* TiVSiO5 [C2/c, No. 15], neutral oxygen vacancy defect (Va_O), O-rich: ML-r²SCAN+U defect formation energy 6.0 eV
* MgCo2O4 [I41/a, No. 88], neutral cobalt vacancy defect (v_Co), Co-rich: ML-r²SCAN+U defect formation energy 5.7 eV